ML estimates (not simulated directly):

Task: estimate the ML-HSE06 result for amorphous arsenic-tellurium (49 at.% As and 51 at.% Te) (remark: a learned potential made the glass).
Answer: estimated gap without tail states 1.3 eV

Task: estimate the ML-r2SCAN result for amorphous Si60Y31Ti9 oxynitride with 28% N (remark: a learned potential made the glass).
Answer: estimated gap with tail states 2.5 eV

Q: What does ML-HSE06 give for a-Si13.8Y9.1Al8.3Ti5.1O63.8 (remark: a learned potential made the glass)?
A: The estimated gap with tail states is 4.7 eV.

Q: What does ML-HSE06 give for a-Ti27.7Si5.7O66.7 (remark: a learned potential made the glass)?
A: The estimated gap with tail states is 3.9 eV.

Q: What does ML-r2SCAN give for amorphous Si42Al37La21 oxide (remark: a learned potential made the glass)?
A: The estimated gap with tail states is 4.3 eV.

Q: What does ML-HSE06 give for amorphous As58Ge16Te26 (remark: a learned potential made the glass)?
A: The estimated gap without tail states is 1.5 eV.

Q: What does ML-HSE06 give for amorphous germanium-arsenic-selenium (35 at.% Ge, 26 at.% As and 39 at.% Se) (remark: a learned potential made the glass)?
A: The estimated gap without tail states is 1.8 eV.

Q: What does ML-r2SCAN give for amorphous Si44Al36Sc20 oxide (remark: a learned potential made the glass)?
A: The estimated gap with tail states is 4.3 eV.

Q: What does ML-HSE06 give for amorphous Si55La31Al14 oxide (remark: a learned potential made the glass)?
A: The estimated gap with tail states is 5.8 eV.

Task: estimate the ML-r2SCAN result for amorphous Y42Al31Si19Ta8 oxide (remark: a learned potential made the glass).
Answer: estimated gap with tail states 4.3 eV

Task: estimate the ML-HSE06 result for amorphous Si35Ga11Se54 (remark: a learned potential made the glass).
Answer: estimated gap without tail states 2.5 eV

Task: estimate the ML-HSE06 result for amorphous As32Sb10Ge2Ga56 (remark: a learned potential made the glass).
Answer: estimated gap without tail states 1.8 eV

Task: estimate the ML-r²SCAN+D3 result for amorphous gallium-silicon-tellurium-selenium (6 at.% Ga, 12 at.% Si, 21 at.% Te and 61 at.% Se) (remark: a learned potential made the glass).
Answer: estimated gap without tail states 1.3 eV

Q: What does ML-HSE06 give for amorphous Al44La25Ta20Si11 oxide (remark: a learned potential made the glass)?
A: The estimated gap with tail states is 5.3 eV.

Task: estimate the ML-r²SCAN+D3 result for amorphous germanium-arsenic-antimony-tellurium-selenium (12 at.% Ge, 29 at.% As, 21 at.% Sb, 21 at.% Te and 17 at.% Se) (remark: a learned potential made the glass).
Answer: estimated gap without tail states 1.1 eV

Q: What does ML-HSE06 give for amorphous As60Sr20La20 oxide (remark: a learned potential made the glass)?
A: The estimated gap with tail states is 4.8 eV.